Within ML-r²SCAN, the (110) surface of antiperovskite Sc3SnC is found to have a work function of 2.58 eV.

The (100) surface of Zr2N (Fd-3m) was studied in ML-r²SCAN, where its adsorption energy of O by r2SCAN equals -3.54 eV.

the Fe(110) (Im-3m)/SiSe2(110) (Ibam) interface was studied in ML-r²SCAN+rVV10 with HSE06 band edges (remark: this method failed a lab check), where its electron barrier equals 0.69 eV.

β-Al1.5Ga0.5O3/β-Al0.5In0.5GaO3 on β-Al0.5Ga1.5O3(−201) was studied in an ML model of a dielectric-dependent hybrid+SOC (remark: this method failed a lab check), where its hole barrier from the first layer into the second equals -0.81 eV.